These calculated values have been blurred a little, so none is exact

Task: estimate the approximate HSE06 result for the Al–N complex (AlHf–NO) in monoclinic hafnia (No. 14).
Answer: transition level (2+/2-) above E_v 2.39 eV